Estimates, from a fitted model

Properties of Li0.1Tl1.9TeS3
ML-estimated band gap energy: 1.7 electron-volts

Properties of Co0.8Fe0.2V2O4
ML-estimated band gap energy: 1.4 electron-volts

Properties of Bi1.15Sb0.85S3
ML-estimated band gap energy: 1.0 electron-volts

Properties of Co4.67Mo8.33
ML-estimated formation energy: -0.01 eV/atom

Properties of PrFe0.31Ru0.69AsO (space group P4/nmm, no. 129)
ML-estimated C11: 196 gigapascals

Properties of ScCo2Si2
ML-estimated Debye temperature: 546 K

Properties of Cs2Mn2S3O12
ML-estimated refractive index: 1.59

Properties of TiSeO3
ML-estimated band gap energy: 1.1 electron-volts